Neither calculated nor measured, every value below is a machine-learned model's estimate of what the named method would find. Some random noise has been added.

For arsenic substituting for phosphorus paired with silicon substituting for phosphorus in InP, ML-estimated HSE06 hybrid DFT gives the binding energy (positive if they attract) (between neutral defects) as 0.35 eV.
ML-estimated HSE06 hybrid DFT binding energy of the complex for neutral pair from neutral constituents (isolated defects minus complex) for a Cu–Nb defect pair (Cu(i)–Nb(Zn)) in B4 zinc oxide: 0.25 eV.
The ML-estimated r2SCAN meta-GGA data give the minimum segregation energy (interface minus semiconductor interior, at the most favourable site) for the boron interstitial at the interface of Si(111) with an overlayer of Lu (hcp) (remark: an idealized interface) as -4.34 eV.
Note that the ML-estimated HSE06 hybrid DFT E_bind (energy released on pairing) for neutral defects for a pair made of Mg replacing Sn and an O vacancy defect in cassiterite (SnO2) is 4.1 eV.
The short answer is that the ML-estimated r2SCAN meta-GGA relaxed adhesion energy (work per area to split the interface, minimized over which surface keeps the impurity) for an interface holding an amount of hydrogen equivalent to 1.08 ML between Au(001) and Al-terminated Nb$_2$AlC(0001) (211 MAX structure) (remark: not checked against measurements) is 0.89 J/m2.
